compound & functional & valence offset (film less substrate) [eV] \\
\hline
Li$_3$NbO$_4$(100) [I$\bar{4}$3m]/SrS(100) [Fm$\bar{3}$m] heterojunction & ML-r2SCAN+rVV10 with HSE06 band edges & -2.15 \\
MgGeP$_2$(001) [I$\bar{4}$2d]/Ca$_2$ZnN$_2$(001) [I4/mmm] heterojunction & ML-r2SCAN+rVV10 with HSE06 band edges & -0.27 \\
ScF$_3$(110) [Pm$\bar{3}$m]/LaYO$_3$(001) [Pnma] heterojunction & ML-r2SCAN+rVV10 with HSE06 band edges & -3.51 \\
Ta$_3$N$_5$(001) [Cmcm]/AlP(110) [F$\bar{4}$3m] heterojunction & ML-r2SCAN+rVV10 with HSE06 band edges & -0.80 \\
C2/m Sb2AsS2(20-1) on Pnnm FeSe2(010) & ML-r2SCAN+rVV10 with HSE06 band edges & 0.68 \\
TiO$_2$(112) [I4$_1$/amd]/MgSiN$_2$(010) [Pna2$_1$] heterojunction & ML-r2SCAN+rVV10 with HSE06 band edges & -0.90 \\
Pmn21 Ag3AsS4(110) on Fm-3m CeO2(111) & ML-r2SCAN+rVV10 with HSE06 band edges & 1.60 \\
F-43m AlAs(110) on P-4m2 InGaAs2(100) [zincblende (110)], fit 3 & ML-r2SCAN+rVV10 with HSE06 band edges & -0.72 \\
Bi$_2$MoO$_6$(120) [Pca2$_1$]/Al$_2$O$_3$(01$\bar{1}$2) [R$\bar{3}$c] heterojunction, fit 2 & ML-r2SCAN+rVV10 with HSE06 band edges & 0.64 \\
ZnCN$_2$(110) [I$\bar{4}$2d]/CsS(101) [Immm] heterojunction, fit 2 & ML-r2SCAN+rVV10 with HSE06 band edges & -1.77 \\
BaMg$_2$Sb$_2$(0001) [P$\bar{3}$m1]/Y$_3$Al$_5$O$_{12}$(110) [Ia$\bar{3}$d] heterojunction & ML-r2SCAN+rVV10 with HSE06 band edges & 4.04 \\
Sb$_2$Se$_3$(100) [Pnma]/SrS$_2$(001) [I4/mcm] heterojunction & ML-r2SCAN+rVV10 with HSE06 band edges & 0.02 \\
Na$_2$S(110) [Fm$\bar{3}$m]/AgInSe$_2$(110) [I$\bar{4}$2d] heterojunction & ML-r2SCAN+rVV10 with HSE06 band edges & -1.27 \\
F-43m CdTe(110) on Pnma Sb2Se3(100) & ML-r2SCAN+rVV10 with HSE06 band edges & 0.27 \\
Ba$_2$ZnO$_3$(010) [C2/c]/WS$_2$(0001) [P6$_3$/mmc] heterojunction & ML-r2SCAN+rVV10 with HSE06 band edges & 0.41 \\
P63mc ZnO(0001)A on I-42d CuGaSe2(110) & ML-r2SCAN+rVV10 with HSE06 band edges & -1.51 \\
Fm-3m Na2Se(111) on P21/c TaON(100) & ML-r2SCAN+rVV10 with HSE06 band edges & 1.78 \\
Sr$_4$As$_2$O(001) [I4/mmm]/HfS$_3$(001) [P2$_1$/m] heterojunction & ML-r2SCAN+rVV10 with HSE06 band edges & 1.40 \\
MgO(100) [Fm$\bar{3}$m]/AlInN$_2$(100) [Pmc2$_1$] [wurtzite (11-20)] heterojunction & ML-r2SCAN+rVV10 with HSE06 band edges & -1.91 \\
P-31m SrSb2O6(10-12) on C2/m Ga2O3(100) & ML-r2SCAN+rVV10 with HSE06 band edges & -0.48 \\
RbAlF$_4$(001) [P4/mbm]/YScO$_3$(110) [Pnma] heterojunction & ML-r2SCAN+rVV10 with HSE06 band edges & -3.41 \\
KHgF$_3$(100) [Pm$\bar{3}$m]/SrMg$_2$N$_2$(0001) [P$\bar{3}$m1] heterojunction & ML-r2SCAN+rVV10 with HSE06 band edges & -1.57 \\
Ag$_2$O$_3$(010) [Fdd2]/Mg$_3$P$_2$(110) [Ia$\bar{3}$] heterojunction & ML-r2SCAN+rVV10 with HSE06 band edges & -0.75 \\
ScAlN$_2$(110) [Pmc2$_1$] [wurtzite (10-10)]/V$_2$MoO$_8$(010) [Cmm2] heterojunction & ML-r2SCAN+rVV10 with HSE06 band edges & 0.75 \\